# Predictions of a model fitted to DFT

Formula; Theory; Interface energy [J/m²]
Pt7Cu/GaAs(001); ML-DFT (r2SCAN); -0.18
Zr6FeAl2/4H-SiC(0001); ML-DFT (r2SCAN); 1.21
ScRh/diamond(111); ML-DFT (r2SCAN); 2.98
TaSi2/BP(110); ML-DFT (r2SCAN); 2.20